Surrogate-model predictions

Crystal, Theory, Remark, Ideal work of separation [J/m²]
Ibam V6Si5(010) on Immm Li2PdO2(011), surrogate r2SCAN+rVV10, this method failed a lab check: work of separation, 1.4
orthorhombic PtGe2(110) grown on rhombohedral NiS(11-20), surrogate r2SCAN+rVV10, -, 1.2
orthorhombic Nb3B4(001) grown on orthorhombic BaAu2P4(001), surrogate r2SCAN+rVV10, this method failed a lab check: work of separation, 3.2
tetragonal PbClF(001) grown on cubic TlBr(110), surrogate r2SCAN+rVV10, -, 0.3
P63/mmc Ta2GaC(0001) on F-43m AgI(111)B, surrogate r2SCAN+rVV10, this method failed a lab check: work of separation, 2.1
Pnma Ru2Si(010) on P21/c TaON(100), surrogate r2SCAN+rVV10, this method failed a lab check: work of separation, 1.5
B2 YbIn(110) grown on hexagonal Na3Sb(10-10), surrogate r2SCAN+rVV10, this method failed a lab check: work of separation, 0.6
HfSi2(111)–NiAl(110) interface, surrogate r2SCAN+rVV10, "this method has passed no lab check, and failed one on pairs that react", 2.6
cubic Pd3Sn(111) grown on cubic ScAl3(111), surrogate r2SCAN+rVV10, -, 3.4
cubic LaZn(110) grown on cubic InSb(110), surrogate r2SCAN+rVV10, this method failed a lab check: work of separation, 1.5
face-centered cubic Rh(111) grown on tetragonal Th2N2Te(101), surrogate r2SCAN+rVV10, this method failed a lab check: work of separation, 1.7
hexagonal ZrNi3(0001) grown on cubic ScS(100), surrogate r2SCAN+rVV10, -, 1.8
cubic FeRh(110) grown on hexagonal NiAs(10-10), surrogate r2SCAN+rVV10, -, 2.7
Fm-3m Ag(110) on I4122 CdAs2(100), surrogate r2SCAN+rVV10, this method failed a lab check: work of separation, 1.2
Ni(111) on CaWO4(112) (scheelite structure), surrogate r2SCAN+rVV10, this method failed a lab check: a work of adhesion's change between two substrates, 0.9
tetragonal YSi2(001) grown on trigonal CaI2(0001), surrogate r2SCAN+rVV10, this method failed a lab check: work of separation, 0.3
cubic NbO(100) grown on cubic BP(110), surrogate r2SCAN+rVV10, this method failed a lab check: work of separation, 2.9
cubic Laves phase NdMg2(111) grown on face-centered cubic Rh(111), surrogate r2SCAN+rVV10, -, 3.9
3C-Ag(100) grown on trigonal Ti2O(10-10), surrogate r2SCAN+rVV10, -, 3.1
D8m W5Si3(110) grown on hexagonal PdTe(10-10), surrogate r2SCAN+rVV10, -, 2.6
hexagonal PdTe(10-10) grown on face-centered cubic Rh(111), surrogate r2SCAN+rVV10, -, 2.3
I4/mmm Pa(101) on P212121 BaGeO3(001), surrogate r2SCAN+rVV10, this method failed a lab check: work of separation, 1.4
cubic PtSn2(111) grown on FeB-type TiB(101), surrogate r2SCAN+rVV10, -, 2.9
cubic Yb(110) grown on Cu3Au-type HfIr3(111), surrogate r2SCAN+rVV10, -, 2.7